Predictions of a model fitted to DFT for materials that may not exist (not simulated directly):

ML-r2SCAN+rVV10 gives the (0001) surface of NaBAs (space group P-3m1) an ionization energy of 2.7 eV. ML-r²SCAN predicts that the (112) surface plane of monoclinic ordered Bi2Ge0.25Si1.75O7 (space group Cm) has an ionization energy of 6.4 eV. ML-r²SCAN gives the (102) surface plane of tetragonal ordered Mg2.25Zn0.75Te2As (space group P42/mmc) an ionization energy of 4.9 eV. ML-r²SCAN predicts that the (0001) surface of Be2TeI2 (space group R-3m) has an ionization energy of 5.4 eV. ML-r2SCAN+rVV10 gives the (10-1) surface plane of triclinic K4LiTl3Sn8Cl24 (space group P1) an ionization energy of 6.2 eV. ML-r²SCAN gives the (100) surface plane of monoclinic LaThSnO4N (space group P21/c) an ionization energy of 5.0 eV. ML-r²SCAN predicts that the (110) surface plane of orthorhombic Fe2Ti2Sn2O9 (space group Pbam) has an ionization energy of 4.9 eV. ML-r²SCAN predicts that the (102) surface of FeAsP (space group P212121) has an ionization energy of 5.0 eV. ML-r²SCAN predicts that the (011) surface plane of monoclinic SrMgSi2Ni2O8 (space group P21) has an ionization energy of 5.1 eV. ML-r²SCAN predicts that the (010) surface plane of orthorhombic RbScF4 (space group Pmmn) has an ionization energy of 7.1 eV. ML-r2SCAN+rVV10 gives the (001) surface plane of tetragonal Cu2MnSnSe4 (space group I-42m) an ionization energy of 5.1 eV. ML-r²SCAN gives the (021) surface of BaSr9Cr2Mo3O24 (space group C2221) an ionization energy of 4.0 eV.